These calculated values have been blurred a little, so none is exact.

Question: For Si on B's site next to interstitial H in h-BN (P63/mmc), what is the metastable (+1/0) CTL below the CBM in approximate HSE06 hybrid DFT? Answer: about 5.6 eV.
With the approximate HSE06 hybrid DFT functional, the metastable (+4/+3) CTL below the CBM for N on O's site next to interstitial H in anatase TiO2 (I41/amd) works out to about 1.67 eV.
The approximate HSE06 hybrid DFT value of the metastable (+2/+1) CTL below the CBM for substitutional As on the Ge site complexed with a vacant O site in rutile GeO2 is about 2.5 eV.
System: a vacant O site complexed with H at an interstitial site in θ-Al2O3; functional: approximate HSE06 hybrid DFT; metastable (+3/+2) CTL below the CBM: about 3.08 eV.
We consider substitutional C on the O site complexed with a vacant O site in monoclinic hafnium zirconium oxide HfZrO4 (Pc, ordered alloy structure) (remark: the host may rearrange around C_O–v_O(+6); C_O–v_O(+6) may not be converged), for which the approximate HSE06 hybrid DFT metastable (+6/+5) CTL below the CBM is about 2.6 eV.
If approximate HSE06 hybrid DFT is used for substitutional La on the Zr site complexed with substitutional N on the O site in monoclinic hafnium zirconium oxide HfZrO4 (Pc, ordered alloy structure), the resulting metastable (+3/+2) CTL below the CBM is about 4.30 eV.
